W(110) on PtCoO2(01−12) (delafossite structure); ML-r²SCAN+rVV10 (remark: this method failed a lab check); work of separation: 3.68 J/m2